Estimates, from a fitted model

# ML-estimated band gap energy [eV]
RbBiTe2 0.58
Ca2.8Ho1.2Bi3 0.23
PO2F 8.15
BaSr(WO4)2 4.80
EuAgO2 2.85
Li2Al2SiS6 4.43
Cu4V2(Se2O7)3 2.63
GdMoO3 1.24
NaTiInS4 1.74
Be0.15Mg0.85Te 3.44
Ag2ZnSnO4 2.03
KIn3Te5 1.44
TlVS2 0.72
Pr3Cu5As3P4O15 2.46
Mg1.07Ga1.746Al0.194S4 3.64
Sr0.6Mg0.4Ta2O6 4.09
orthorhombic Li0.95S0.05NbO3 (Pnma) 3.52
Bi2O2Se0.9Te0.1 1.01
Cs0.08Rb0.92BiSe2 0.94
NbSr2RhO6 1.94
monoclinic AgYSi0.8Sn0.2S4 (P21/c) 2.69
CdGa1.8In0.2Se4 2.34
rhombohedral SrCa2V2O8 (R-3) 3.55
BiI4LiO12 3.55